{"formula": "SnGeO3", "sg": "P-31m", "xc": "ML-r2SCAN meta-GGA", "specific heat at constant volume at 298 K [J g⁻¹ K⁻¹]": 0.394}
{"formula": "C₁₄H₁₃IN₂O₅", "sg": "Cc, #9", "xc": "ML-r2SCAN meta-GGA", "specific heat at constant volume at 298 K [J g⁻¹ K⁻¹]": 0.796}
{"formula": "Sr₃Y₂O₆", "sg": "P3̄m1, #164", "xc": "ML-r2SCAN+rVV10", "specific heat at constant volume at 298 K [J g⁻¹ K⁻¹]": 0.435}
{"formula": "Mn₂Tl₃Cu₃Te₃O₂₁", "sg": "P3̄1c, #163", "xc": "ML-r2SCAN meta-GGA", "specific heat at constant volume at 298 K [J g⁻¹ K⁻¹]": 0.366}